Formula & Space group & System & Functional & Formation energy [eV] \\
\hline
PdGe & Pnma & point defect V_Ge (q = 0), μ_Ge at the Ge-rich limit & ML-r²SCAN & 1.1 \\
Y9ZrAl2Si3Ir9 & Cm & point defect V_Ir (q = 0), μ_Ir at the Ir-rich limit & ML-r²SCAN & 1.5 \\
MgNi3Si6 & R-3m & point defect V_Si (q = 0), μ_Si at the Si-rich limit & ML-r²SCAN & 0.9 \\
PtTe5 & P2/m & point defect V_Pt (q = 0), μ_Pt at the Pt-rich limit & ML-r²SCAN & 2.3 \\
Sc2HfMgN4 & P-6m2 & point defect V_N (q = 0), μ_N at the N-rich limit & ML-r²SCAN & 3.3 \\
Hf2Co2Ni5Rh3 & Pm-3m & point defect V_Rh (q = 0), μ_Rh at the Rh-rich limit & ML-r²SCAN & 1.8 \\
B3Te4 & R-3m & point defect V_B (q = 0), μ_B at the B-rich limit & ML-r²SCAN+rVV10 & 0.2 \\
PbSe & R-3m & neutral Se vacancy, Se-rich & ML-r²SCAN+D4 & 2.4 \\
Nb6PtSb & Pm-3 & neutral Sb vacancy, Sb-rich & ML-r²SCAN & 4.2 \\
CaMoO4 & I41/a & point defect V_O (q = 0), μ_O at the O-rich limit & ML-r²SCAN+U & 5.2 \\
LuTa3 & Pm-3m & point defect V_Lu (q = 0), μ_Lu at the Lu-rich limit & ML-r²SCAN & 2.6 \\
Ti3Ni & P4/mmm & point defect V_Ni (q = 0), μ_Ni at the Ni-rich limit & ML-r²SCAN & 1.7 \\
Ra2In3Fe9O20 & P-3m1 & point defect V_O (q = 0), μ_O at the O-rich limit & ML-r²SCAN & 3.5 \\
NbBO4 & I41/amd & point defect V_B (q = 0), μ_B at the B-rich limit & ML-r²SCAN & 10.7 \\
CaZn2N2 & P-3m1 & point defect V_N (q = 0), μ_N at the N-rich limit & ML-r²SCAN & 2.3 \\
Pd2Cu3 & I4/mmm & point defect V_Cu (q = 0), μ_Cu at the Cu-rich limit & ML-r²SCAN & 1.2 \\